Estimates for ideal, clean interfaces

ML-predicted r2SCAN+rVV10 run on R-3m MgAl2Se4(0001) on R-3m Ba2NF(0001) finished: W_sep = 0.45 J/m2
ML-predicted r2SCAN+rVV10 run on orthorhombic Ni2Si(001)/cubic HoRh(100) interface finished: W_sep = 4.54 J/m2
ML-predicted r2SCAN+rVV10 run on cubic SrMg(111)/trigonal MgBr2(0001) interface (remark: this method failed a lab check: work of separation) finished: W_sep = 0.34 J/m2
ML-predicted r2SCAN+rVV10 run on orthorhombic Mo2C(010)/monoclinic HfS3(001) interface (remark: this method failed a lab check: work of separation) finished: W_sep = 2.02 J/m2
ML-predicted r2SCAN+rVV10 run on P6/mmm YSi2(11-20) on Pm-3m FeNi3(110) finished: W_sep = 3.5 J/m2
ML-predicted r2SCAN+rVV10 run on hexagonal InN(11-20)/orthorhombic LaYO3(001) interface finished: W_sep = 1.66 J/m2
ML-predicted r2SCAN+rVV10 run on orthorhombic PtGe2(010)/monoclinic As2Te3(100) interface (remark: this method failed a lab check: work of separation) finished: W_sep = 0.51 J/m2
ML-predicted r2SCAN+rVV10 run on cubic TmAu(111)/hexagonal Pt2B(0001) interface finished: W_sep = 3.6 J/m2
ML-predicted r2SCAN+rVV10 run on cubic Cu2O(110)/cubic RbBr(110) interface finished: W_sep = 0.75 J/m2
ML-predicted r2SCAN+rVV10 run on cubic Ta(110)/trigonal SrGeTeO6(11-20) interface (remark: this method failed a lab check: work of separation) finished: W_sep = 4.48 J/m2
ML-predicted r2SCAN+rVV10 run on cubic MgCu2(111)/TaN(11-20) (P-6m2) interface finished: W_sep = 3.04 J/m2
ML-predicted r2SCAN+rVV10 run on cubic Y2C3(110)/hexagonal LiPd(0001) interface finished: W_sep = 2.7 J/m2
ML-predicted r2SCAN+rVV10 run on orthorhombic BeSiN2(010)/tetragonal BaTe3(100) interface finished: W_sep = 0.48 J/m2
ML-predicted r2SCAN+rVV10 run on Pm-3n V3Si(100) on R-3m TlBiTe2(10-14) (remark: this method failed a lab check: work of separation) finished: W_sep = 2.36 J/m2
ML-predicted r2SCAN+rVV10 run on orthorhombic Nb2C(100)/rhombohedral SmSI(0001) interface (remark: this method failed a lab check: work of separation) finished: W_sep = 1.02 J/m2
ML-predicted r2SCAN+rVV10 run on Pm-3n V3Sn(100) on Pm-3n Nb3Ge(100) finished: W_sep = 4.69 J/m2
ML-predicted r2SCAN+rVV10 run on P63/mcm Ti5Si3(0001) on P-3m1 Hf2N2S(0001) (remark: this method failed a lab check: work of separation) finished: W_sep = 2.29 J/m2
ML-predicted r2SCAN+rVV10 run on Cmcm CrB(021) on Fm-3m Co(100) finished: W_sep = 6.34 J/m2
ML-predicted r2SCAN+rVV10 run on Pm-3m TmMg(100) on Fm-3m VH2(111) finished: W_sep = 2.41 J/m2
ML-predicted r2SCAN+rVV10 run on tetragonal CaGeN2(101)/cubic Be2C(111) interface finished: W_sep = 1.14 J/m2
ML-predicted r2SCAN+rVV10 run on rhombohedral CuInO2(11-20)/rhombohedral CsICl2(01-12) interface finished: W_sep = 0.49 J/m2
ML-predicted r2SCAN+rVV10 run on cubic Ag(110)/orthorhombic ZnSiN2(010) interface (remark: this method failed a lab check: work of separation) finished: W_sep = 1.1 J/m2
ML-predicted r2SCAN+rVV10 run on tetragonal Gd2BiO2(101)/orthorhombic ZrTe5(010) interface finished: W_sep = 0.85 J/m2
ML-predicted r2SCAN+rVV10 run on orthorhombic TaB(001)/tetragonal MgF2(110) interface (remark: this method failed a lab check: work of separation) finished: W_sep = 0.86 J/m2